Neural-network predictions for real and hypothetical materials (not calculations)

With ML-r2SCAN meta-GGA, we obtain for Sr5La4TeO14 (P4/mnc, #128) a vibrational part of the static dielectric constant of 17.4.